Estimated by a model fitted to DFT

1. orthorhombic NiB(111) on a tetragonal YSi2(001) substrate: estimated r²SCAN+rVV10 W_sep 2.23 J/m2
2. Fm-3m Rb2S(111) on Fm-3m HfO2(111): estimated r²SCAN+rVV10 W_sep 0.29 J/m2
3. cubic Na(110) on an orthorhombic CaBr2(100) substrate: estimated r²SCAN+rVV10 (remark: this method failed a lab check: work of separation) W_sep 0.18 J/m2
4. orthorhombic SiSe2(100) on a tetragonal Ga2AsP(100) [zincblende (110)] substrate: estimated r²SCAN+rVV10 W_sep 0.19 J/m2
5. hexagonal PdTe(10-10) on a rhombohedral PdCoO2(01-12) substrate: estimated r²SCAN+rVV10 W_sep 0.96 J/m2
6. hexagonal NbN(10-10) on an orthorhombic PtO2(010) substrate: estimated r²SCAN+rVV10 (remark: this method failed a lab check: work of separation) W_sep 1.85 J/m2
7. cubic Cu3Au(111) on a cubic NdZn(111) substrate: estimated r²SCAN+rVV10 W_sep 2.59 J/m2
8. tetragonal Sn(110) on a monoclinic Gd3BiO3(001) substrate: estimated r²SCAN+rVV10 (remark: this method failed a lab check: work of separation) W_sep 0.83 J/m2
9. cubic TiRu(100) on a tetragonal V8N(110) substrate: estimated r²SCAN+rVV10 W_sep 5.97 J/m2
10. tetragonal Cu2ZnSnSe4(100) on an orthorhombic CaSnO3(010) substrate: estimated r²SCAN+rVV10 W_sep 0.49 J/m2
11. hexagonal Hf5Si3(10-11) on an orthorhombic YGe(010) substrate: estimated r²SCAN+rVV10 W_sep 2.62 J/m2
12. MgWO4(−111) with a Sc(0001) overlayer: estimated r²SCAN+rVV10 (remark: this method failed a lab check: a work of adhesion's change between two substrates) W_sep 3.11 J/m2
13. monoclinic Ta6S(10-1) on a cubic CuCl(110) substrate: estimated r²SCAN+rVV10 (remark: this method failed a lab check: work of separation) W_sep 2.04 J/m2
14. Pm-3m LaPd3(100) on P6/mmm ThNi2(10-11): estimated r²SCAN+rVV10 W_sep 3.44 J/m2
15. Pm-3m CoGa(110) on Pm-3m TiIr3(110): estimated r²SCAN+rVV10 W_sep 4.72 J/m2
16. cubic Co2MnGe(110) on a cubic Co2MnSn(111) substrate: estimated r²SCAN+rVV10 W_sep 4.27 J/m2
17. orthorhombic Mo2C(111) on a cubic Pb(100) substrate: estimated r²SCAN+rVV10 W_sep 2.2 J/m2
18. Im-3m Cs(100) on Fm-3m Ag(100): estimated r²SCAN+rVV10 W_sep 0.81 J/m2
19. tetragonal CaWO4(101) on an orthorhombic KCuO2(110) substrate: estimated r²SCAN+rVV10 W_sep 0.89 J/m2
20. monoclinic Nb6C5(110) on a tetragonal TlInSe2(100) substrate: estimated r²SCAN+rVV10 (remark: this method failed a lab check: work of separation) W_sep 1.93 J/m2
21. hexagonal Zr5Al3C(10-10) on a cubic CuAu3(110) substrate: estimated r²SCAN+rVV10 W_sep 3.51 J/m2
22. hexagonal YCo5(11-21) on a cubic Rh(111) substrate: estimated r²SCAN+rVV10 W_sep 4.32 J/m2
23. rhombohedral Ni3Se2(10-11) on a tetragonal CoSn2(101) substrate: estimated r²SCAN+rVV10 W_sep 1.23 J/m2
24. cubic RbCl(100) on a cubic ZnS(100) substrate: estimated r²SCAN+rVV10 W_sep 0.41 J/m2